Estimates from a network trained on simulations for possibly hypothetical materials (not simulated directly).

## Mg2CuRu (space group Cmcm)
ML-DFT-r2SCAN results
intensity reflection coefficient at 633 nm: 57.9 %